Rough figures, taken from calculations and perturbed at random.

The table lists the approximate r2SCAN+rVV10 work of separation without relaxation for monolayer BiOBr on NbN(100) as about 0.70 J/m2.
The work of separation without relaxation for the lead iodide monolayer/molybdenum(100) interface (remark: the sheet didn't stay whole), according to approximate r2SCAN+rVV10, is about 2.26 J/m2.
With exchange and correlation described by approximate r²SCAN, the ideal work of separation with unrelaxed surfaces for the BaTa–silica interface (remark: a learned potential made the glass) is 2.17 J/m2.
Our approximate r²SCAN estimate of the ideal work of separation with unrelaxed surfaces for the Ta3Hf–alumina interface (remark: a learned potential made the glass) is about 3.27 J/m2.
Using approximate r2SCAN+rVV10, we find that the work of separation without relaxation for the zirconium trisulfide monolayer/cadmium(0001) interface is about 0.00 J/m2.
The entry for the tungsten diselenide monolayer/vanadium disulfide interface records the approximate r2SCAN+rVV10 work of separation without relaxation as 0.3 J/m2.
System: the crystalline NbAlC2–zirconia interface, with 7 O/nm² at the interface (remark: a learned potential made the glass); functional: approximate r²SCAN; ideal work of separation with unrelaxed surfaces: about 3.19 J/m2.
If approximate r2SCAN+rVV10 is used for the molybdenum diselenide monolayer/titanium ditelluride interface, the resulting work of separation without relaxation is about 0.1 J/m2.
With exchange and correlation described by approximate r²SCAN, the ideal work of separation with unrelaxed surfaces for the Ti3Co–hafnium oxide interface (remark: a learned potential made the glass) is 3.7 J/m2.
The work of separation without relaxation obtained with approximate r2SCAN+rVV10 for the platinum ditelluride monolayer/nickel monoaluminide (110) interface is about 0.9 J/m2.
The ideal work of separation with unrelaxed surfaces for crystalline TaVN2 on amorphous HfSiO4 (remark: a learned potential made the glass), according to approximate r²SCAN, is 1.15 J/m2.
The approximate r2SCAN+rVV10 data give the work of separation without relaxation for the tungsten diselenide monolayer/thallium(0001) interface as 1.07 J/m2.
Result for monolayer MoSSe (S side down) on Mo(111), approximate r2SCAN+rVV10 level, work of separation without relaxation: 2.17 J/m2.
Based on approximate r²SCAN, the ideal work of separation with unrelaxed surfaces for the Pt3Au–silica interface (remark: a learned potential made the glass) is estimated at about 0.40 J/m2.
For the largely disordered La3Ru–hafnium oxide interface, with 4.5 O/nm² at the interface (remark: a learned potential made the glass), the ideal work of separation with unrelaxed surfaces at the approximate r²SCAN level of theory is about 3.6 J/m2.
